ML-r2SCAN predicts that the (01-11) surface of Pr2O3 [P-3m1] (from the bulk band edges) (remark: 4f levels left out) has a conduction band minimum below the vacuum level of 1.19 eV.

ML-r2SCAN predicts that a (10-11)-oriented surface of AcCuZnP2 (actinium copper zinc phosphide) [P3m1] (from the bulk band edges) has a conduction band minimum below the vacuum level of 3.27 eV.

ML-r2SCAN predicts that a (010)-oriented surface of LiBaAlF6 (lithium barium aluminum fluoride) [P2_1/c] (from the bulk band edges) has a conduction band minimum below the vacuum level of 0.53 eV.

ML-HSE06 gives a (100)-oriented surface of Rb2CrS4 (rubidium chromium sulfide) [Pnma] (from the bulk band edges) a conduction band minimum below the vacuum level of 3.58 eV.

ML-HSE06 gives a (001)-oriented surface of VO(NO4) [Pnma] (from the bulk band edges) a conduction band minimum below the vacuum level of 5.93 eV.

ML-HSE06 gives a (210)-oriented surface of Ba2GaSbO6 [Fm-3m] (from the bulk band edges) a conduction band minimum below the vacuum level of 3.82 eV.

ML-HSE06 predicts that the (001) surface of Zn2Mn(AsO4)2 [P21/c] (from the bulk band edges) has a conduction band minimum below the vacuum level of 4.22 eV.

ML-r2SCAN gives the (01-12) surface of Zn3SnS2F6 [P-3m1] (from the bulk band edges) a conduction band minimum below the vacuum level of 4.25 eV.

ML-HSE06 gives a (001)-oriented surface of Cu5O2(TaO4)2 [P-1] (from the bulk band edges) a conduction band minimum below the vacuum level of 4.71 eV.

ML-r2SCAN gives a (001)-oriented surface of SnCuOF [P4/nmm] (from the bulk band edges) a conduction band minimum below the vacuum level of 3.63 eV.

ML-HSE06 gives a (10-11)-oriented surface of Sr3(BO3)2 [R-3c] (from the bulk band edges) a conduction band minimum below the vacuum level of -0.73 eV.

ML-r2SCAN predicts that the (010) surface of Se2IF3 [Cmcm] (from the bulk band edges) has a conduction band minimum below the vacuum level of 4.44 eV.